Output of a DFT surrogate:

[ML-DFT-r2SCAN] Y2Pt2In in P4/mbm, (211) surface: work function = 3.58 eV
[ML-DFT-r2SCAN] ZrSi2 in P6/mmm, (11-20) surface: work function = 4.12 eV
[ML-DFT-PBEsol] TaNb6PdSe in P4/nmm, (110) surface: work function = 4.20 eV
[ML-DFT-PBEsol] Hf2Zr5B4S4 in R-3m, (01-15) surface: work function = 3.66 eV
[ML-DFT-r2SCAN] MnPr2Ge3 in Immm, (110) surface: work function = 3.53 eV
[ML-DFT-r2SCAN] Ho3N2Se in P-3m1, (10-11) surface: work function = 2.81 eV
[ML-DFT-r2SCAN] Co4RhGa8 in P4/mmm, (103) surface: work function = 4.53 eV
[ML-DFT-PBEsol] Li2TiPd2Ag in P4/mmm, (103) surface: work function = 3.85 eV